According to ML-r2SCAN+rVV10, Ca1 K2 Te2 (Ibam) has an estimated minimum direct energy gap of 2.94 eV.

According to ML-DFT (r2SCAN), Cr1 N6 Si1 Zn2 Zr1 (Pmn21) has an estimated minimum direct energy gap of 1.45 eV.

According to ML-r2SCAN+U+rVV10, Ag1 Cs4 Cu1 F9 H1 (Pmmm) has an estimated minimum direct energy gap of 0.82 eV.

At the ML-r2SCAN+rVV10 level, Sr2ScNO2 (Pmmn) shows an estimated minimum direct energy gap of 1.87 eV.

According to ML-r2SCAN+rVV10, K2ZrIBr5 (I4mm) has an estimated minimum direct energy gap of 2.48 eV.

At the ML-hybrid DFT (HSE06) level, O2 Rb1 Tb1 (R-3m) (remark: 4f levels left out) shows an estimated minimum direct energy gap of 5.19 eV.

According to ML-hybrid DFT (HSE06), Cd1 O1 Te2 Zn2 (Cmc21) has an estimated minimum direct energy gap of 1.57 eV.

According to ML-hybrid DFT (HSE06), Fr2AgF4 (Cmce) has an estimated minimum direct energy gap of 2.83 eV.